According to ML-r2SCAN meta-GGA, YCuCrSe2S (space group Pmmn) has a hole mass of 1.02 m_e.
According to ML-r2SCAN meta-GGA, Ca3Mg2AtN3 (space group C2/c) has a hole mass of 1.95 m_e.
According to ML-r2SCAN+rVV10, Ca2P2Se6 (space group P21/c) has a hole mass of 1.80 m_e.
At the ML-r2SCAN+rVV10 level, TlNbSe3 (space group P212121) shows a hole mass of 0.79 m_e.
According to ML-HSE06 with spin-orbit coupling where it matters, averaged at 300 K, over all directions, RaNa2SiHg2S8 (space group C2/c) (carriers: holes) has a mean hole mass in HSE06 of 2.21 mₑ.
At the ML-r2SCAN+rVV10 level, Ca3Cu2Br8 (space group C2/m) shows a hole mass of 10.2 m_e.
At the ML-r2SCAN meta-GGA level, Li7CuCl8 (space group Fm-3m) shows a hole mass of 5.4 m_e.
According to ML-r2SCAN meta-GGA, CsKTeF6 (space group P3) has a hole mass of 11.6 m_e.
According to ML-r2SCAN meta-GGA, Cs3Cu5O4 (space group P21/c) has a hole mass of 7.4 m_e.
According to ML-r2SCAN meta-GGA, ordered KLi2As0.5P0.5 (space group P21) has a hole mass of 1.03 m_e.
According to ML-r2SCAN+rVV10, C13H14N4O3Bi (space group P-1) has a hole mass of 7.9 m_e.
At the ML-r2SCAN+U level, HfV2(As2O7)2 (space group C2) shows a hole mass of 15.5 m_e.
At the ML-r2SCAN+rVV10 level, Ba6Cd3SnHg3Te3I8 (space group P-1) shows a hole mass of 1.43 m_e.
At the ML-r2SCAN meta-GGA level, ThP2O7 (space group Immm) shows a hole mass of 3.6 m_e.
According to ML-r2SCAN meta-GGA, BaAgScF6 (space group P-31c) has a hole mass of 24.4 m_e.
According to ML-r2SCAN+rVV10, CdTaO2(AlO3) (space group Imm2) has a hole mass of 2.69 m_e.
According to ML-r2SCAN meta-GGA, AgSbS2 (space group P21) has a hole mass of 1.08 m_e.
According to ML-r2SCAN meta-GGA, Ca23MgZr4O32 (space group Cmmm) has a hole mass of 3.8 m_e.
According to ML-r2SCAN meta-GGA, Rb2Sn(AsO4)2 (space group P-3) has a hole mass of 12.1 m_e.
According to ML-r2SCAN+rVV10, SrCa10MgSe12 (space group C2) has a hole mass of 0.91 m_e.
According to ML-r2SCAN+U, YNi(SO4)(OH)3 (space group Pnma) has a hole mass of 7.8 m_e.
According to ML-r2SCAN+U, Ga2AlSeO6 (space group R3) has a hole mass of 4.4 m_e.
According to ML-r2SCAN meta-GGA, BaAc2NpN5 (space group Immm) has a hole mass of 1.10 m_e.
According to ML-r2SCAN+rVV10, Na3Y2BiSe6 (space group C2/m) has a hole mass of 1.07 m_e.